Formula  Method  Remark  Density ρ [g/cm^3]
amorphous Zr oxynitride with 35% N  ML-r2SCAN+rVV10  a learned potential made the glass  5.59
amorphous Hf65Ti25Nb10 oxide  ML-r2SCAN+rVV10  a learned potential made the glass  7.69
Si$_{29.9}$Y$_{6.2}$Al$_{2.7}$O$_{37.3}$N$_{23.9}$ glass  ML-r2SCAN+rVV10  a learned potential made the glass  3.19
ITZO glass (In:Sn:Zn = 55:31:14)  ML-r2SCAN+rVV10  a learned potential made the glass  6.68
W-Ge-Ni-B glass (28 at.% Ge, 25 at.% Ni and 14 at.% B, balance W)  ML-DFT-r2SCAN  a learned potential made the glass  11.87
amorphous Ge20Ga4Ti76  ML-r2SCAN+rVV10  a learned potential made the glass  4.99
Si$_{34.5}$B$_{2.7}$Al$_{1.1}$O$_{35.8}$N$_{25.9}$ glass  ML-r2SCAN+rVV10  a learned potential made the glass  2.60
glassy Cu-Co-Ga-B (24 at.% Co, 23 at.% Ga and 18 at.% B, balance Cu)  ML-DFT-r2SCAN  a learned potential made the glass  8.03
bismuth calcium hafnium oxide glass (Bi$_{0.59}$Ca$_{0.31}$Hf$_{0.1}$O$_{1.395}$)  ML-r2SCAN+rVV10  a learned potential made the glass  7.09
amorphous Si68Ni19Al13 oxynitride with 35% N  ML-r2SCAN+rVV10  a learned potential made the glass  3.02
Ti-Bi-O glass (cation ratio Ti:Bi = 77:23)  ML-r2SCAN+rVV10  a learned potential made the glass  5.34
silicon boron lithium oxide glass (Si$_{0.53}$B$_{0.3}$Li$_{0.17}$O$_{1.595}$)  ML-r2SCAN+rVV10  a learned potential made the glass  2.16
amorphous Cu53Ba47 oxide  ML-r2SCAN+rVV10  a learned potential made the glass  5.53
P$_{23.4}$Y$_{7.7}$Hf$_{3.8}$O$_{39.7}$N$_{25.4}$ glass  ML-r2SCAN+rVV10  a learned potential made the glass  4.09
amorphous Co65B23P12  ML-DFT-r2SCAN  a learned potential made the glass  7.72
indium zinc tellurium oxide glass (In$_{0.59}$Zn$_{0.21}$Te$_{0.2}$O$_{1.495}$)  ML-r2SCAN+rVV10  a learned potential made the glass  6.37
Se-Ge-In-Sb glass (23 at.% Ge, 14 at.% In and 6 at.% Sb, balance Se)  ML-r2SCAN+rVV10  a learned potential made the glass  5.04
yttrium silicon zinc lanthanum oxide glass (Y$_{0.66}$Si$_{0.17}$Zn$_{0.1}$La$_{0.07}$O$_{1.535}$)  ML-r2SCAN+rVV10  a learned potential made the glass  4.93
amorphous Ge47Te41Se12  ML-r2SCAN+rVV10  a learned potential made the glass  5.36
glassy Nb-Al (14 at.% Al, balance Nb)  ML-r2SCAN+rVV10  a learned potential made the glass  7.64
Ta-W-O glass (cation ratio Ta:W = 83:17)  ML-r2SCAN+rVV10  a learned potential made the glass  7.02
glassy Fe-Ti-Nb (28 at.% Ti and 9 at.% Nb, balance Fe)  ML-DFT-r2SCAN  a learned potential made the glass  6.86
Si$_{28.6}$Al$_{12.9}$O$_{22.2}$N$_{36.3}$ glass  ML-r2SCAN+rVV10  a learned potential made the glass  2.94
tin tungsten germanium oxide glass (Sn$_{0.71}$W$_{0.21}$Ge$_{0.08}$O$_{2.21}$)  ML-r2SCAN+rVV10  a learned potential made the glass  6.35
indium germanium zinc oxide glass (In$_{0.74}$Ge$_{0.17}$Zn$_{0.09}$O$_{1.54}$)  ML-r2SCAN+rVV10  a learned potential made the glass  6.41
lanthanum zirconium hafnium titanium oxide glass (La$_{0.48}$Zr$_{0.26}$Hf$_{0.18}$Ti$_{0.08}$O$_{1.76}$)  ML-r2SCAN+rVV10  a learned potential made the glass  6.44
Zn-B-Bi-O glass (cation ratio Zn:B:Bi = 82:9:9)  ML-r2SCAN+rVV10  a learned potential made the glass  5.78
amorphous Hf75Al21Ta4 oxide  ML-r2SCAN+rVV10  a learned potential made the glass  8.48
hafnium silicon aluminum oxide glass (Hf$_{0.62}$Si$_{0.28}$Al$_{0.1}$O$_{1.95}$)  ML-r2SCAN+rVV10  a learned potential made the glass  6.84
amorphous Ta96Hf4 oxide  ML-r2SCAN+rVV10  a learned potential made the glass  7.56
Al$_{15.6}$Hf$_{14.7}$Y$_{10.6}$O$_{39.6}$N$_{19.5}$ glass  ML-r2SCAN+rVV10  a learned potential made the glass  6.37
Hf-B-O glass (cation ratio Hf:B = 77:23)  ML-r2SCAN+rVV10  a learned potential made the glass  8.18